Estimated by a model fitted to DFT

ML-estimated r²SCAN+rVV10 run on WC(10-11) [P-6m2]/Hf(0001) [P6_3/mmc] finished: work of separation (WoS) = 4.92 J/m2